## MgMnRh₂C (#123)
ML-r²SCAN results
largest on-site spin moment (sphere-integrated): 3.20 Bohr magnetons

## Y₂Co₂Ga (#71)
ML-r²SCAN results
largest on-site spin moment (sphere-integrated): 1.31 Bohr magnetons

## GdCu₂In (#225)
ML-r²SCAN results
largest on-site spin moment (sphere-integrated): 7.16 Bohr magnetons

## Ni2Nb2O7 (C2/c)
ML-r²SCAN results
largest on-site spin moment (sphere-integrated): 1.61 Bohr magnetons

## Eu₅Ru₂O₁₂ (#12)
ML-r²SCAN results
largest on-site spin moment (sphere-integrated): 6.23 Bohr magnetons

## Ba₂CuUO₆ (#87)
ML-r2SCAN+U results
largest on-site spin moment (sphere-integrated): 0.76 Bohr magnetons

## OsMn2Pt3 (C2/m)
ML-r²SCAN results
largest on-site spin moment (sphere-integrated): 3.90 Bohr magnetons

## MnAs2Se4S2 (Cc)
ML-r2SCAN+rVV10 results
largest on-site spin moment (sphere-integrated): 3.80 Bohr magnetons

## AgCrO₄ (#30)
ML-r²SCAN results
largest on-site spin moment (sphere-integrated): 0.41 Bohr magnetons

## Zr₂CoPdHf₂Bi₂ (#115)
ML-r²SCAN results
largest on-site spin moment (sphere-integrated): 1.36 Bohr magnetons

## Zr₆CrGe₂ (#189)
ML-r²SCAN results
largest on-site spin moment (sphere-integrated): 2.58 Bohr magnetons

## Ba₆Mn₃Mo₂Cl₁₈F₈ (#2)
ML-r2SCAN+U results
largest on-site spin moment (sphere-integrated): 4.37 Bohr magnetons

## MnZr(PO₄)₂ (#119)
ML-r2SCAN+U results
largest on-site spin moment (sphere-integrated): 4.32 Bohr magnetons

## La₂NiGaS₅ (#36)
ML-r²SCAN results
largest on-site spin moment (sphere-integrated): 0.93 Bohr magnetons

## FeGa2Te4 (I-4)
ML-r²SCAN results
largest on-site spin moment (sphere-integrated): 3.38 Bohr magnetons

## CrInGa₃Rh₁₀Au (#157)
ML-r²SCAN results
largest on-site spin moment (sphere-integrated): 2.63 Bohr magnetons

## Mg₄Mn₄O₁₁ (#6)
ML-r2SCAN+U results
largest on-site spin moment (sphere-integrated): 3.33 Bohr magnetons

## Yb₃Ce₂Fe₅ (#12)
ML-r²SCAN results
largest on-site spin moment (sphere-integrated): 2.66 Bohr magnetons

## NiHfTe (#63)
ML-r2SCAN+rVV10 results
largest on-site spin moment (sphere-integrated): 0.17 Bohr magnetons

## C₁₄H₁₀CoN₆S₄ (#9)
ML-r2SCAN+rVV10 results
largest on-site spin moment (sphere-integrated): 2.09 Bohr magnetons

## Mg₂Fe₃Zr₉ (#15)
ML-r²SCAN results
largest on-site spin moment (sphere-integrated): 1.77 Bohr magnetons

## Sc₁₀AlCu₂₃Ir (#13)
ML-r²SCAN results
largest on-site spin moment (sphere-integrated): 0.27 Bohr magnetons

## NbCrAs₄ (#8)
ML-r²SCAN results
largest on-site spin moment (sphere-integrated): 2.34 Bohr magnetons

## Y5CrPb3 (P-62m)
ML-r²SCAN results
largest on-site spin moment (sphere-integrated): 3.80 Bohr magnetons